A fitted model's guesses for possibly hypothetical materials.

ML-r2SCAN run on VIr3/4H-SiC(000-1) interface finished: interface energy = 1.16 J/m²
ML-r2SCAN run on NbN/Si(110) interface, with segregated N finished: interface energy = 0.02 J/m²
ML-r2SCAN run on VSb2/BP(001) interface finished: interface energy = 1.22 J/m²
ML-r2SCAN run on La2Ni3/ZnS(110) interface finished: interface energy = -2.24 J/m²
ML-r2SCAN run on YSb/ZnO(10-10) interface finished: interface energy = -1.89 J/m²
ML-r2SCAN run on Sn on ZnSe(110) finished: interface energy = 0.45 J/m²
ML-r2SCAN run on ZrB12 on In2AsP(001) finished: interface energy = 1.39 J/m²
ML-r2SCAN run on Ta/InGaAs2(110) interface finished: interface energy = 0.25 J/m²
ML-r2SCAN run on Y5Sn3/InGaAs2(001) interface finished: interface energy = -1.13 J/m²
ML-r2SCAN run on Hf2Ga3/6H-SiC(0001) interface finished: interface energy = 1.69 J/m²
ML-r2SCAN run on TiCu2Al/4H-SiC(0001) interface finished: interface energy = 1.96 J/m²
ML-r2SCAN run on La5Si3/GaP(100) interface finished: interface energy = -1.12 J/m²
ML-r2SCAN run on Ca5Au3 on 6H-SiC(0001) finished: interface energy = 1.56 J/m²
ML-r2SCAN run on K on Ge(111) finished: interface energy = -0.02 J/m²
ML-r2SCAN run on Hf4CuSi4/Si(110) interface finished: interface energy = 1.02 J/m²
ML-r2SCAN run on PtPb4/InP(100) interface finished: interface energy = 0.63 J/m²
ML-r2SCAN run on CaSi/ZnSe(110) interface finished: interface energy = -1.61 J/m²
ML-r2SCAN run on Ru2Si/InGaAs2(001) interface finished: interface energy = 1.12 J/m²
ML-r2SCAN run on TiFe2/GaN(000-1) interface finished: interface energy = 1.30 J/m²
ML-r2SCAN run on RhIn/ZnTe(001) interface finished: interface energy = 0.82 J/m²
ML-r2SCAN run on ScIn3/diamond(100) interface finished: interface energy = 3.76 J/m²
ML-r2SCAN run on NbAl3/Ga2AsP(001) interface finished: interface energy = 1.17 J/m²
ML-r2SCAN run on YB12/Ge(110) interface finished: interface energy = 1.47 J/m²
ML-r2SCAN run on LaOs2/AlGaN2(000-1) interface finished: interface energy = 0.38 J/m²
ML-r2SCAN run on Ta2Co/Cd2SeTe(001) interface finished: interface energy = 0.74 J/m²
ML-r2SCAN run on Co2Si/Si(111) interface, with segregated Mg finished: interface energy = 0.31 J/m²
ML-r2SCAN run on LaIr5 on c-BN(110) finished: interface energy = 3.12 J/m²
ML-r2SCAN run on Be on O-terminated diamond(001) finished: interface energy = -5.20 J/m²
ML-r2SCAN run on V2AlC/Si(100) interface, with segregated C finished: interface energy = 0.76 J/m²
ML-r2SCAN run on TaRu on Ge(111) finished: interface energy = 0.30 J/m²
ML-r2SCAN run on RhO2/AlGaSb2(001) interface finished: interface energy = -5.26 J/m²
ML-r2SCAN run on Ti5Si3 on GaN(0001) finished: interface energy = 0.38 J/m²